At the ML-r²SCAN with hybrid band edges level, the amorphous ZrxSi1−xO2 (x = 0.6)/SiGe interface (remark: a learned potential made the glass; this method failed a lab check) shows a CBO (Zr0.6Si0.4O2 relative to SiGe) of 2.06 eV.
According to ML-r2SCAN meta-GGA, orthorhombic Mg5Pt6Au (Immm) has an intraband plasma energy at the r2SCAN level of 5.99 eV.
At the ML-OFR2 level, orthorhombic CeNb2N4 (Imm2) shows a formation enthalpy of -1.37 eV/atom.
At the ML-r²SCAN+rVV10 level, amorphous lutetium-sulfur (78 at.% Lu and 22 at.% S) (remark: a learned potential made the glass) shows a formation energy E_f of -0.85 eV/atom.
According to ML-r²SCAN+rVV10, Mg3BN3(10-10) covered by HfIr3(100) (remark: this method failed a lab check) has a work per unit area to separate the interface into two free surfaces of 2.11 J m-2.
According to ML-r2SCAN meta-GGA, SnTa2O6 (Pc) has a conduction-band effective mass of 1.96 m₀.
According to an ML model of a learned potential, amorphous germanium-arsenic-antimony-sulfur (33 at.% Ge, 10 at.% As, 45 at.% Sb and 12 at.% S) has a density (d) of 5.28 g/cm^3.
According to ML-r²SCAN+rVV10, Ti(0001) covered by Cu(100) (remark: this method failed a lab check) has a work per unit area to separate the interface into two free surfaces of 4.13 J m-2.
At the ML-r2SCAN meta-GGA level, orthorhombic Ca2Ir2Ga (010) (Cmce) shows a surface energy of 0.97 J m-2.
At the ML-GW (G0W0@r²SCAN) level, tetragonal LaCdSbO (P4/nmm) shows a predicted band gap of 1.39 eV.
At the ML-r²SCAN with hybrid band edges level, the amorphous Si0.6Tb0.4O1.8/Si interface (remark: a learned potential made the glass; this method failed a lab check; 4f levels left out) shows a CBO (Si0.6Tb0.4O1.8 relative to Si) of 2.24 eV.
At the ML-r2SCAN meta-GGA level, monoclinic LaScGa6N8 (C2) (temperature: 300) shows an isotope-pure κ_ph at T = 300 K, averaged over directions (BTE, r2SCAN) of 15.2 W/(m K).